Estimates, from a fitted model

# ML-estimated band gap [electron volts]; ML-estimated bulk modulus K [gigapascals]; ML-estimated shear modulus [gigapascals]; ML-estimated Debye temperature θ_D [K]; ML-estimated formation enthalpy [eV/atom]
P2_1/c Sr1.8Ca0.2Bi2O5: 3.13 49.6 29 250 -2.11
La3NaSnS7: 2.55 55 27 270 -1.89
Rb0.4Li0.6TbS2: 3.36 47.8 29 290 -2.11
K3Ta1.9Zr0.1SbSe11: 1.52 19.0 10 150 -0.81
Cu0.96Ag1.04ZnSnSe4: 1.00 54 20 220 -0.45
LiY2I3O5: 2.90 59 23 240 -2.34
Pnma La0.1Bi1.9O3: 2.96 61 31 240 -1.34
LiSi0.98Sn0.02: 0.74 49.5 34 540 -0.19
Ga4Ti(SeO)4: 1.28 49.7 26 280 -1.61
LiGa0.92Ge0.08S2: 3.75 49.8 23 360 -1.20
Tb3AsS5Br2: 2.33 44.9 22 230 -1.77
OSi0.16C1.84N2: 5.30 10.0 5.1 240 -0.12
Sr5V3S12F: 1.28 42.8 20 270 -1.80
Sb1.94Te0.06O3: 3.00 34.5 22 260 -1.43
Li3Nd3WSe8: 1.17 47.9 26 220 -1.60
Sr2.1Eu0.9S4: 1.52 58 25 260 -2.18
TmGdO3: 5.80 151 78 400 -3.87
In6Mg(SiSe7)2: 2.01 36.4 16 200 -0.71
Fm-3m Pb2MnWO6: 2.19 116 51 290 -1.84
RbErZnSe3: 2.54 29.6 18 190 -1.60
RbYW3O8: 1.14 149 73 400 -2.49
MgAlGeN3: 4.47 170 100 730 -1.06
Ba2La4H2O9: 4.83 83 40 310 -3.12
TiOS: 1.18 90 46 440 -2.31